crystal, symmetry, functional, remark, predicted bandgap energy [eV]
monoclinic InLa2N3, "Cc, no. 9", ML-HSE06, -, 2.32
tetragonal Na2GaAlS4, "I-42m, no. 121", ML-HSEsol, -, 3.91
tetragonal LaNi2GeAs, "P4/mmm, no. 123", ML-HSE06, -, 0.00
rhombohedral La6MnZn2FeRh2O18, "R3m, no. 160", ML-PBE0, -, 1.97
monoclinic Tl5InO4, "C2/m, no. 12", ML-HSE06, -, 0.73
rhombohedral LiTlO2, "R-3m, no. 166", ML-HSE06, -, 1.91
SrGeN2, P212121, an ML model of an optimally tuned hybrid with spin-orbit coupling, -, 4.24
tetragonal LaYGaBrO4, "P4/mmm, no. 123", ML-HSE06, -, 4.08
triclinic Zn2OTe, "P1, no. 1", ML-GW (G0W0 from HSE06), -, 1.57
tetragonal Ag2YAlTe4, "I-4, no. 82", ML-HSE06, -, 2.24
tetragonal Ac4Ga2PtSe4, "P4/mbm, no. 127", ML-HSE06, -, 0.00
monoclinic Rb3USi2S6, "C2/m, no. 12", ML-HSE06, -, 1.97
orthorhombic BaAg2TeSe4, "I222, no. 23", ML-evGW0, -, 0.85
monoclinic K6Ce3Sc6AlGa2S22, "C2/m, no. 12", ML-HSE06, -, 2.14
Ba3CaS3, Cmcm, ML-HSE06, -, 0.00
LaMoO4Br, Pc, ML-HSE06, -, 2.97
orthorhombic RuOsSi4, "Cmce, no. 64", ML-HSE06, -, 1.18
trigonal Ac2AsH2Cl, "P-3m1, no. 164", ML-HSE06, -, 2.09
orthorhombic K2ZrO2(O2), "Cmcm, no. 63", ML-GW (G0W0 from r2SCAN), -, 5.99
triclinic SmCu3P5Se6O35, "P-1, no. 2", ML-HSE06, 4f levels left out, 3.24
monoclinic Na2ZnGeO4, "Pc, no. 7", an ML model of an optimally tuned hybrid with spin-orbit coupling, -, 6.17
triclinic Mg8Al16OTe15Se16, "P1, no. 1", ML-HSEsol, -, 2.83
monoclinic FrRbMgB3F15, "Cm, no. 8", ML-HSE06, -, 4.30
Y3HgSe2, Immm, ML-HSE06, -, 0.00